Surrogate-model predictions

| compound | symmetry | system | theory | remark | transition level above valence band (0/-2) [eV] |
|---|---|---|---|---|---|
| wurtzite AlN | P63mc | interstitial N next to interstitial Na | surrogate HSE06 | shallow levels aren't counted | 4.42 |